Estimated by a model fitted to DFT

[ML-estimated HSE06] HfO2 (Pca21), Al_Hf-P_O pair (remark: shallow levels aren't counted): +2/0 charge-state transition energy above the VBM = 2.95 eV
[ML-HSE06] zinc-blende GaP, Si replacing a Ga atom paired with interstitial Mn (remark: shallow levels aren't counted): ε(+1/0) − E_V = 1.8 eV
[ML-estimated HSE06] diamond cubic Si (Fd-3m), single In atom replacing Si next to the N_i defect (remark: shallow levels aren't counted): ε(0/-1) − E_V = 1.12 eV
[surrogate HSE06] β-Ga2O3, interstitial Co atom directly beside one Cr atom in an interstitial position (remark: shallow levels aren't counted): transition level above valence band (+2/+1) = 3.23 eV
[ML-estimated HSE06] monoclinic ZrO2, B_Zr substitutional defect in the first coordination shell of the Y-on-Zr substitution (remark: shallow levels aren't counted): 0/-2 level relative to the VBM = 1.42 eV
[estimated HSE06] 3C-SiC, O on Si's site next to interstitial Li (remark: shallow levels aren't counted): ε(+3/+2) referenced to the valence band edge = 0.06 eV
[ML-predicted HSE06] α-Al2O3, C substituting for Al with Be at a site normally held by Al as its nearest neighbour (remark: shallow levels aren't counted): 0/-1 level, VBM-referenced = 5.25 eV
[ML-estimated HSE06] wurtzite AlN, nearest-neighbour pair of one C atom in place of a host N atom and interstitial N (remark: shallow levels aren't counted): transition level above valence band (-1/-2) = 3.74 eV